# Neural-network predictions for possibly hypothetical materials

ZnLu3InGd4TiO15 (space group #5) by ML-DFT (r2SCAN) => high-frequency dielectric constant ε∞ (r2SCAN) 4.4
Ir(001) on a Mo-terminated A15-structured Mo3Si(110) substrate by ML-r²SCAN+rVV10 (remark: this method failed a lab check) => work of separation W_sep 5.7 J/m²
CuVO3 (space group #148), molybdenum replacing vanadium by ML-r²SCAN with HSE06 band edges (remark: further charges may be stable) => (+/0) CTL above the VBM 1.1 eV
interface of LaGaO3 with Pb0.5Ba0.5TiO3 on a (001) KNbO3 substrate by an ML model of a dielectric-dependent hybrid+SOC (remark: this method failed a lab check) => Ec(Ba0.5Pb0.5TiO3) - Ec(LaGaO3) -2.1 eV